crystal	symmetry	method	remark	offset of the lowest direct gap above the band gap computed with DD-r²SCANH [eV]
Bi5In5Mg6P4S27	Cmc2_1, no. 36	ML-DD-r2SCANH with spin-orbit coupling	-	0.046
Al8K3Li4RbS16	R-3m, no. 166	ML-DD-r2SCANH with spin-orbit coupling	-	0.000
Mg2STe	P-4m2, no. 115	ML-DD-r2SCANH with spin-orbit coupling	-	0.000
Ba4O4S3	Amm2, no. 38	ML-DD-r2SCANH	-	0.020
Ca2Hg3Te5	Pccm	ML-DD-r2SCANH with spin-orbit coupling	-	0.019
Ba3O6Po	P2_1/c, no. 14	ML-DD-r2SCANH	-	0.233
Ba2SeTe	Fm-3m	ML-DD-r2SCANH with spin-orbit coupling	-	0.183
B4K9Rb3Te12	P2_1/c, no. 14	ML-DD-r2SCANH with spin-orbit coupling	-	0.031
AgNaSc2Te4	P-3m1, no. 164	ML-DD-r2SCANH with spin-orbit coupling	-	0.585
Dy2O2(SO4)	C2/c	ML-DD-r2SCANH with spin-orbit coupling	4f levels left out	0.067
As2BaGeS8	P-3, no. 147	ML-DD-r2SCANH with spin-orbit coupling	-	0.122
Al6FeTe10	C2, no. 5	ML-DD-r2SCANH with spin-orbit coupling	-	0.102
O7Pb2Zn3	Cmc2_1, no. 36	ML-DD-r2SCANH with spin-orbit coupling	-	0.003
I6PbSn	P-3m1, no. 164	ML-DD-r2SCANH with spin-orbit coupling	-	0.033
KZr2Be3C3N9	P1	ML-DD-r2SCANH with spin-orbit coupling	-	0.114
Au2Nd4O9	Pbcn, no. 60	ML-DD-r2SCANH with spin-orbit coupling	4f levels left out	0.020
BeSe4Y2	P1, no. 1	ML-DD-r2SCANH with spin-orbit coupling	-	0.038
As3Li4MgNi3Sb	R-3m, no. 166	ML-DD-r2SCANH	-	0.270
O7Si2Sr3	I4/mmm, no. 139	ML-DD-r2SCANH with spin-orbit coupling	-	0.417
LuMgO2	P6_3/mmc, no. 194	ML-DD-r2SCANH with spin-orbit coupling	-	0.194
NaPO3	C2/m	ML-DD-r2SCANH	-	0.086
O8STe3	P-1, no. 2	ML-DD-r2SCANH with spin-orbit coupling	-	0.071
AlO4V	Pc, no. 7	ML-DD-r2SCANH with spin-orbit coupling	-	0.033
BaNd2S5Zn	I4/mcm, no. 140	ML-DD-r2SCANH with spin-orbit coupling	4f levels left out	0.017